* trigonal ordered Cs0.5K0.5TlTe [P-3m1]: ML-r²SCAN+rVV10 cell volume per atom 39.3 Å3/atom